FrCsLa6O10 in Pnma by ML-r2SCAN meta-GGA -> predicted band gap 3.59 eV